Estimated by a model fitted to DFT

| Compound | Symmetry | System | Method | Result |
|---|---|---|---|---|
| 2H-MoS2 | P63/mmc | Ga on Mo's site next to P on S's site | ML-predicted HSE06 hybrid DFT | binding energy for Ga_Mo²⁻ + P_S⁻ ⇌ (Ga_Mo-P_S)³⁻ (positive = bound) -0.68 eV |
| wurtzite zinc oxide | P63mc | Zn self-interstitial complexed with the H interstitial (Zn_i–H_i) | surrogate HSE06 hybrid DFT | binding energy for neutral pair from neutral constituents (positive = bound) -0.23 eV |
| wurtzite gallium nitride | - | Ti dopant on a Ga site complexed with an Ag dopant on a Ga site (Ti_Ga–Ag_Ga) | ML-HSE06 hybrid DFT | binding energy for Fermi energy at the valence band edge (positive = bound) 0.1 eV |
| diamond cubic silicon | Fd-3m | C on a lattice site complexed with Ag on a lattice site (C_Si–Ag_Si) | surrogate HSE06 hybrid DFT | binding energy for Fermi energy at the valence band edge (positive = bound) 0.72 eV |
| diamond-cubic germanium | Fd-3m | C interstitial complexed with Te on a lattice site (C_i–Te_Ge) | estimated HSE06 hybrid DFT | binding energy for Fermi energy at the conduction band edge (positive = bound) 1.21 eV |
| C-type scandium oxide | - | Cl interstitial complexed with a F dopant on an O site (Cl_i–F_O) | estimated HSE06 hybrid DFT | binding energy for F_O⁻ + Cl_i⁻ ⇌ (F_O-Cl_i)²⁻ (positive = bound) 0.84 eV |
| α-quartz germanium dioxide | - | Be interstitial complexed with a Mn dopant on a Ge site (Be_i–Mn_Ge) | ML-HSE06 hybrid DFT | binding energy for Mn_Ge⁻ + Be_i⁰ ⇌ (Mn_Ge-Be_i)⁻ (positive = bound) 0.86 eV |
| rhombohedral LaAlO3 | R-3c | Si on Al's site next to Sr on Al's site | ML-HSE06 hybrid DFT | binding energy for Si_Al⁺ + Sr_Al⁺ ⇌ (Si_Al-Sr_Al)²⁺ (positive = bound) 0.24 eV |
| rutile tin dioxide | P42/mnm | In dopant on a Sn site complexed with an Ag dopant on a Sn site (In_Sn–Ag_Sn) | estimated HSE06 hybrid DFT | binding energy for Ag_Sn²⁻ + In_Sn⁻ ⇌ (Ag_Sn-In_Sn)³⁻ (positive = bound) -0.5 eV |
| m-zirconia | - | Hf dopant on a Zr site complexed with a Cl dopant on an O site (Hf_Zr–Cl_O) | ML-estimated HSE06 hybrid DFT | binding energy for neutral pair from neutral constituents (positive = bound) 0.09 eV |
| 4H-SiC | P63mc | As on C's site next to Sc on C's site | ML-estimated HSE06 hybrid DFT | binding energy for neutral pair from neutral constituents (positive = bound) 1.91 eV |
| HfO2 | Pca21 | Nb on Hf's site next to interstitial H | estimated HSE06 hybrid DFT | binding energy for Nb_Hf⁴⁻ + H_i⁻ ⇌ (Nb_Hf-H_i)⁵⁻ (positive = bound) 0.02 eV |
| B3 aluminum arsenide | - | Sc dopant on an Al site complexed with a F dopant on an As site (Sc_Al–F_As) | ML-estimated HSE06 hybrid DFT | binding energy for F_As²⁺ + Sc_Al⁰ ⇌ (F_As-Sc_Al)²⁺ (positive = bound) 0.68 eV |
| ceria (CeO2) | - | Na interstitial complexed with a Zr dopant on a Ce site (Na_i–Zr_Ce) | surrogate HSE06 hybrid DFT | binding energy for Zr_Ce⁺ + Na_i⁺ ⇌ (Zr_Ce-Na_i)²⁺ (positive = bound) 0.29 eV |
| bixbyite indium oxide | Ia-3 | N interstitial complexed with a Zr dopant on an In site (N_i–Zr_In) | estimated HSE06 hybrid DFT | binding energy for Fermi energy at mid-gap (positive = bound) -0.13 eV |
| cubic yttrium oxide | - | La dopant on an Y site complexed with a F dopant on an O site (La_Y–F_O) | ML-estimated HSE06 hybrid DFT | binding energy for F_O⁺ + La_Y⁰ ⇌ (F_O-La_Y)⁺ (positive = bound) 0.07 eV |